Neural-network predictions for known or invented materials (not calculations).

According to ML-DFT (r2SCAN), Sr2Cu2In (space group Immm) has an E<sub>f</sub> of -0.21 eV per atom.
At the ML-DFT (r2SCAN) level, tetragonal LuYCo<sub>2</sub>N<sub>2</sub> (space group No. 132) shows an E<sub>f</sub> of -1.05 eV per atom.